# Values estimated by a neural network for known or invented materials (not simulated directly)

We ran ML-PBEsol on Ba2La4BeAl3Si8 (P-6m2) and found that its formation energy from the elements is -0.58 eV per atom.
When ZnPt2ScCa (I-4m2) is calculated with ML-r2SCAN, the shear modulus is 27.8 GPa.
We ran ML-r2SCAN+U and HSE06 on W8ZrSc7Sr16O48 (P1) and found that its high-frequency relative permittivity is 4.76.
We ran ML-r2SCAN with HSE06 band edges on the Te vacancy (V_Te) in Zr3TeO8 (P-1) (remark: further charges may be stable) and found that its charge-state transition level (−1/0) referenced to the VBM is 1.12 eV.
When a Ga-on-S antisite defect (Ga_S) in GaAgS2 (Cc) is calculated with ML-HSE06 (remark: further charges may be stable), the charge-state transition level (−1/0) referenced to the VBM is 1.61 eV.
We ran ML-r2SCAN+rVV10 with HSE06 band edges on cubic KF(100) with an orthorhombic CdP2(010) overlayer and found that its barrier height for holes going from CdP2 to KF is 4.51 eV.
When an isolated Sc solute atom in Ba (P6/mmm) is calculated with ML-r2SCAN, the ΔH_sol (elemental solute reference) is 0.79 eV.
When an Ag-on-Mg antisite defect (Ag_Mg) in AlMgAgSe3 (Cm) is calculated with ML-r2SCAN+rVV10 with HSE06 band edges (remark: further charges may be stable), the charge-state transition level (−1/0) referenced to the VBM is 0.49 eV.
When CuZn10GaS12 (P212121) is calculated with ML-r2SCAN, the CBM effective mass is 0.212 m₀.
We ran ML-r2SCAN+rVV10 on P-6m2 NbN(10-12) on P63mc CdSe(10-10) (remark: this method failed a lab check) and found that its ideal work of separation (W_sep) is 2.12 J/m^2.
We ran ML-r2SCAN on an isolated Pt solute atom in body-centered cubic Rh and found that its ΔH_sol (elemental solute reference) is -0.09 eV.
We ran ML-r2SCAN+rVV10 on K(110) bonded to NiSi2(110) (fluorite type) (remark: this method failed a lab check) and found that its separation work is 1.21 J/m^2.
When the (103) surface of Rb2MgO2 (I4/mmm) (from the bulk band edges) is calculated with ML-r2SCAN, the ionization potential (IP) is 2.87 eV.
We ran ML-HSE06 on CdRb2GeSe4 (I-42m) and found that its predicted energy gap is 2.74 eV.
We ran ML-r2SCAN+rVV10 on Pb(111) bonded to Li2CO3(001) (zabuyelite type) (remark: this method failed a lab check) and found that its separation work is 0.29 J/m^2.
When P-4m2 InGaP2(112) [zincblende (110)] on P-43m Cu3VS4(110) is calculated with ML-r2SCAN+rVV10 with HSE06 band edges, the barrier height for holes going from InGaP2 to Cu3VS4 is 0.18 eV.
We ran ML-HSE06 on Sc on S's site in DyScS3 (Pnma) (remark: further charges may be stable; 4f levels left out) and found that its charge-state transition level (−1/0) referenced to the VBM is 2.37 eV.
We ran ML-HSE06 on VPaK2O6 (P-6) and found that its predicted energy gap is 3.99 eV.
We ran ML-r2SCAN+U+rVV10 on MoVCuO6 (P-1) and found that its predicted energy gap is 0.91 eV.
We ran ML-r2SCAN and r2SCAN+rVV10 on Ag2BaSiSe2S2 (C2) and found that its total (electronic + ionic) dielectric constant is 11.5.
We ran ML-r2SCAN+rVV10 with HSE06 band edges on Pt(111) bonded to Mg-terminated KMgF3(001) (cubic perovskite type) and found that its electron Schottky barrier is 5.72 eV.
We ran ML-r2SCAN on crystalline Zr3MoC4 in contact with ZrO2, with 7 interfacial O atoms per nm² (remark: a learned potential made the glass) and found that its work of adhesion Wad for rigid separation is 3.04 J/m^2.
When hexagonal RhTe(10-10) deposited on tetragonal MgSb2O6(001), lattice match 2 is calculated with ML-r2SCAN+rVV10 (remark: this method failed a lab check), the ideal work of separation (W_sep) is 0.94 J/m^2.
We ran ML-r2SCAN on MgCa4Sr4 (I4/mmm) and found that its bulk modulus K is 15.5 GPa.